At the ML-DFT-r2SCAN level, Ga7AgTe9S4 (P-42m) shows a frequency of the strongest IR mode of 265 cm⁻¹. According to ML-r2SCAN+rVV10, the LaNbSe$_4$ (101) surface (P2/c, no. 13) (from the bulk band edges) has a CBM depth below vacuum of 4.84 eV. According to ML-DFT-r2SCAN, Y$_8$Co$_3$Ru$_2$Au$_3$ (P$\bar{4}$, no. 81) has a predicted band gap in the presence of spin-orbit coupling of 0.00 eV. According to ML-DFT-HSE06, CsPaH$_2$Br$_8$ (P$\bar{1}$, no. 2) has a predicted direct band gap of 3.45 eV.